A fitted model's guesses for real and hypothetical materials (not simulated directly).

In2Al3As5 in C2 by ML-r²SCAN+rVV10 -> shear modulus 37.8 GPa